compound & space group & system & method & ionization energy [eV] \\
\hline
Cs2K3Li10V5Se20 & P-1 & (010) surface, from the bulk band edges & ML-hybrid DFT (HSE06) & 5.3 \\
MgTiN2 & I41/amd & (111) surface, from the bulk band edges & ML-hybrid DFT (HSE06) & 4.2 \\
SrTiH6 & P-1 & (1-10) surface, from the bulk band edges & ML-DFT (r2SCAN) & 5.6 \\
GaZn2O2(PO4) & Cmcm & (100) surface, from the bulk band edges & ML-hybrid DFT (HSE06) & 8.2 \\